Rough figures, taken from calculations and perturbed at random

- YOF in R-3m, Hf hopping via vacancies, rhombohedral, on Y's site, paired with a vacancy of Y, charge -2: approximate r2SCAN hopping barrier for long-range diffusion (within the (0 0 1) plane) 3.22 eV
- 3C-silicon carbide, interstitial vanadium diffusion, neutral, unpaired electrons: 5: approximate r²SCAN (remark: In r2SCAN, at the highest saddle, a mostly filled level lies 0.13 eV above the host's conduction edge, so with that method's gap the defect may not hold this charge there; If the spin changes on the way, to 3 unpaired electrons, the barrier in r2SCAN could be as low as 2.88 eV; If the spin changes on the way, to 3 unpaired electrons, the barrier in HSE06 could be as low as 2.90 eV; If the spin changes on the way, to 1 unpaired electrons, the barrier in r2SCAN in the smaller cell could be as low as 3.09 eV) migration barrier (in all three dimensions) 3.78 eV
- diamond, H at an interstitial site in the first coordination shell of B occupying one C site: approximate HSE06 binding energy (positive if they attract) (Fermi level at the valence band's top) 2.7 eV
- monoclinic HfO2, Sn_Hf-O_i complex: approximate HSE06 binding energy (positive if they attract) (Sn_Hf(0) + O_i(-2) → Sn_Hf–O_i(-2)) 0.21 eV
- cubic Y2O3 in Ia-3, Ge_Y substitutional defect and N substituting for O on neighbouring sites: approximate HSE06 (remark: Ge_Y–N_O(+5) may not be converged) location of ε(+5/+4) above the valence band edge 0.75 eV
- β-Ga2O3, H_i defect immediately neighbouring S on the O sublattice: approximate HSE06 binding energy, neutral complex from neutral partners 0.02 eV
- α-Al2O3 in R-3c, nearest-neighbor pair of a H_i interstitial and substitutional zinc on the aluminum sublattice: approximate HSE06 binding energy (positive if they attract) (Zn_Al(-1) + H_i(-1) → Zn_Al–H_i(-2)) -0.21 eV
- α-GaN, complex of Mg at a site normally held by Ga and the O-on-N substitution at nearest-neighbour separation: approximate HSE06 neutral-state association energy 3.75 eV
- diamond-cubic Ge in Fd-3m, first-neighbour pair formed by B on the Ge sublattice and the N_Ge substitutional defect: approximate HSE06 binding energy for B_Ge(-1) + N_Ge(-1) + e⁻ → B_Ge–N_Ge(-3) -0.22 eV
- quartz (SiO2) in P3221, substitutional As on the Si site and P on the Si sublattice on neighbouring sites: approximate HSE06 (remark: the host may rearrange around As_Si–P_Si(0)) binding energy (positive if they attract) (between neutral defects) 4.04 eV
- wurtzite BeO, V_O vacancy next to a H_i interstitial: approximate HSE06 (remark: the atom fills the vacancy) energy of the +3/+1 transition below the conduction band bottom 7.99 eV
- β-Si3N4, nearest-neighbor pair of a Mg_Si substitution and a Ge_Si substitution: approximate HSE06 (remark: Ge_Si–Mg_Si(-2) is lower with its parts further apart) pair binding energy for a Fermi level at mid-gap 0.13 eV
- zinc-blende SiGe, tin substituting for germanium paired with tin substituting for germanium, an ordered alloy: approximate HSE06 (remark: Sn_Ge–Sn_Ge(0) can rearrange into a lower defect; Sn_Ge(0) can rearrange into a lower defect) pair binding energy for a Fermi level at mid-gap -0.01 eV
- molybdenite (MoS2) in P63/mmc, 1NN complex of substitutional P on the S site with a vacancy on the S sublattice: approximate HSE06 (remark: P_S–v_S(-3) has its parts in two layers) equilibrium binding energy at the conduction band's bottom -0.14 eV
- bixbyite In2O3, Ga on the In sublattice adjacent to the In vacancy: approximate HSE06 binding energy evaluated at mid-gap 0.06 eV
- monoclinic ZrO2, N_O-Sr_Zr complex: approximate HSE06 (remark: N_O–Sr_Zr(+5) may not be converged) transition level above valence band (+5/+3) 0.63 eV